# Predictions of a model fitted to DFT for materials that may not exist

When Au3Sr4Ge in I4/mmm is calculated with ML-DFT-r2SCAN, the width of the photon-energy range with hyperbolic dispersion is 0.000 eV.
We ran ML-DFT-r2SCAN on Sn2Al4PtCa2 in I4/mmm and found that its width of the photon-energy range with hyperbolic dispersion is 0.000 eV.
We ran ML-DFT-r2SCAN on Mo3TiB4 in Amm2 and found that its width of the photon-energy range with hyperbolic dispersion is 0.000 eV.
When Mg2Co4LaCa2 in P2/m is calculated with ML-DFT-r2SCAN, the width of the photon-energy range with hyperbolic dispersion is 0.000 eV.
We ran ML-DFT-r2SCAN on SnNi3Hf2 in P-3m1 and found that its width of the photon-energy range with hyperbolic dispersion is 0.000 eV.
When PdCo2Zr in P4/mmm is calculated with ML-DFT-r2SCAN, the width of the photon-energy range with hyperbolic dispersion is 0.000 eV.
We ran ML-DFT-r2SCAN on Ni9CoNb8Sb2 in I4cm and found that its width of the photon-energy range with hyperbolic dispersion is 0.000 eV.
We ran ML-DFT-r2SCAN on In2Sb in I4/mmm and found that its width of the photon-energy range with hyperbolic dispersion is 0.000 eV.
When CuYGe3 in Cmmm is calculated with ML-DFT-r2SCAN, the width of the photon-energy range with hyperbolic dispersion is 0.000 eV.
When Gd4MnNb9In3Rh6 in Pm is calculated with ML-DFT-r2SCAN, the width of the photon-energy range with hyperbolic dispersion is 0.000 eV.
When W10CuGa2Cr2Sc in Cmcm is calculated with ML-DFT-r2SCAN, the width of the photon-energy range with hyperbolic dispersion is 0.000 eV.
When Y2BaGe6 in Immm is calculated with ML-DFT-r2SCAN, the width of the photon-energy range with hyperbolic dispersion is 0.000 eV.
When Au6Cu5Si in Immm is calculated with ML-DFT-r2SCAN, the width of the photon-energy range with hyperbolic dispersion is 0.000 eV.
We ran ML-DFT-r2SCAN on TaNbWMo in Cm and found that its width of the photon-energy range with hyperbolic dispersion is 0.000 eV.
When Ba2Pd2Zn in C2/c is calculated with ML-DFT-r2SCAN, the width of the photon-energy range with hyperbolic dispersion is 0.000 eV.
We ran ML-DFT-r2SCAN on Zn3Ca2 in Cmce and found that its width of the photon-energy range with hyperbolic dispersion is 0.000 eV.
We ran ML-DFT-r2SCAN on Ca6Zn9InCo3 in Pnma and found that its width of the photon-energy range with hyperbolic dispersion is 0.000 eV.
When BiZr in Cmcm is calculated with ML-DFT-r2SCAN, the width of the photon-energy range with hyperbolic dispersion is 0.000 eV.
We ran ML-DFT-r2SCAN on AlScCr2 in P4/mmm and found that its width of the photon-energy range with hyperbolic dispersion is 0.000 eV.
We ran ML-DFT-r2SCAN on Ir4ScB6 in Cmmm and found that its width of the photon-energy range with hyperbolic dispersion is 0.000 eV.
We ran ML-DFT-r2SCAN on Ba4InGa6Si4Ir in Cmmm and found that its width of the photon-energy range with hyperbolic dispersion is 0.000 eV.
When Pt5RhHf4 in C2/m is calculated with ML-DFT-r2SCAN, the width of the photon-energy range with hyperbolic dispersion is 0.000 eV.
We ran ML-DFT-r2SCAN on SnPd4Hf3 in Pmmm and found that its width of the photon-energy range with hyperbolic dispersion is 0.000 eV.
When InSn3V2 in P63/mmc is calculated with ML-DFT-r2SCAN, the width of the photon-energy range with hyperbolic dispersion is 0.000 eV.
When BaLaGa2Rh in P4/mmm is calculated with ML-DFT-r2SCAN, the width of the photon-energy range with hyperbolic dispersion is 0.000 eV.
When ordered Mg2CuSb0.5As1.5Ru in I-4m2 is calculated with ML-DFT-r2SCAN, the width of the photon-energy range with hyperbolic dispersion is 0.000 eV.
We ran ML-DFT-r2SCAN on Ba4Co2CuC5 in C2/m and found that its width of the photon-energy range with hyperbolic dispersion is 0.009 eV.
When InCu6Sc13 in R-3m is calculated with ML-DFT-r2SCAN, the width of the photon-energy range with hyperbolic dispersion is 0.000 eV.
When YCaSi in Pnma is calculated with ML-DFT-r2SCAN, the width of the photon-energy range with hyperbolic dispersion is 0.000 eV.
When Pt2Sr6N in Pmma is calculated with ML-DFT-r2SCAN, the width of the photon-energy range with hyperbolic dispersion is 0.000 eV.
When Ir2RhMg3Ge3 in P-62m is calculated with ML-DFT-r2SCAN, the width of the photon-energy range with hyperbolic dispersion is 0.000 eV.
When Y2InGe2 in P4/mbm is calculated with ML-DFT-r2SCAN, the width of the photon-energy range with hyperbolic dispersion is 0.000 eV.